ML estimates for real and hypothetical materials.

Rb2Ge3Br8 [C2/m, No. 12] / ML-r²SCAN+rVV10 shifted to the HSE06 gap / 589 nm birefringence: 0.048
Rb2NpS4 [Pbam, No. 55] / ML-r²SCAN shifted to the HSE06 gap / 589 nm birefringence: 0.68
KTlBeCl4 [P21/m, No. 11] / ML-r²SCAN+rVV10 shifted to the HSE06 gap / 589 nm birefringence: 0.029
Sr2CuF8 [C2/m, No. 12] / ML-r²SCAN+U shifted to the HSE06 gap / 589 nm birefringence: 0.51